# Predictions of a model fitted to DFT for known or invented materials (not first-principles results)

ML-r2SCAN meta-GGA run on HfZr5Ru6 [Immm] finished: smallest principal plasma frequency = 4.37 eV